Estimated by a model fitted to DFT

We ran ML-predicted HSE06 on diffusing B interstitials in charge state +1 in SiO2 in P3221 (α-quartz) and found that its long-range migration barrier is 1.56 eV.
When Cr atom at an interstitial site in charge state +1 in WSe2 (bulk 2H) is calculated with ML-estimated r2SCAN, the migration energy is 1 eV.
When Cd hopping via vacancies in ZrN in Fm-3m (rock-salt, on N's site, paired with a vacancy of N) is calculated with ML-estimated r2SCAN, the activation energy for migration is 3.69 eV.
When interstitial vanadium diffusion in polar orthorhombic HfO2 in Pca2_1 (charge state +3) is calculated with ML-estimated r²SCAN, the migration barrier is 2.63 eV.
When substitutional La on the Zn sublattice diffusing with a Zn vacancy [-1] in zinc-blende ZnTe is calculated with ML-estimated r2SCAN, the migration barrier is 1.63 eV.
We ran estimated r2SCAN on Nb migration by the vacancy mechanism in Ag in Fm-3m (fcc, on Ag's site, paired with a vacancy of Ag) and found that its migration energy is 0.65 eV.
When Ar_i in charge state +2 in zinc-blende InP is calculated with estimated r2SCAN, the energy barrier for diffusion (excluding formation) is 1.45 eV.
When interstitial Cr atoms carrying total charge +2 in In0.5Ga0.5As, with In and Ga in alternate (001) planes (the real alloy is mostly random) is calculated with ML-HSE06, the hopping barrier for long-range diffusion is 0.64 eV.